YScV5Si5 (Amm2)
functional: ML-r2SCAN
shear sound velocity: 4.65 km/s

Nb4CuInC2 (P-6m2)
functional: ML-r2SCAN
ε_1 at 633 nm: 3.8

LiMgZnAlSe4 (P-1)
functional: ML-r2SCAN+rVV10
volume: 23.4 A^3/atom

Eu2Co3Cu2Bi3 (I4/mmm)
functional: ML-r2SCAN
E(lowest non-FM order) − E(FM): -16 meV per magnetic atom

CeAgO(AsO4) (C2/c)
functional: ML-r2SCAN + SOC
SOC-induced valence-band spin splitting: 0.00 meV

Ba2ZnO4 (Pnma)
functional: ML-r2SCAN+U
ω_max: 758 cm^-1

Y2ScSbO7 (Imma)
functional: ML-r2SCAN
universal anisotropy index A^U: 0.035

Mg2Cr3TiO8 (R-3m)
functional: ML-r2SCAN
F_vib(200 K): 70.3 meV/atom

barium orthotellurate (C2/m)
functional: ML-r2SCAN shifted to the HSE06 gap
photon energy at which the direct absorption coefficient reaches 1 μm⁻¹: 5.64 eV

chromium monocarbide (P-6m2)
functional: ML-r2SCAN
reflectivity at the bottom of the spectral dip: 52.8 %

Ca3Mg10Zn5Pt12Au6 (F-43m)
functional: ML-r2SCAN
universal anisotropy index A^U: 0.270

MnZnTeS (Cc)
functional: ML-r2SCAN
valence-band separation E_v1 − E_v2 within the VBM spin channel: 0.078 eV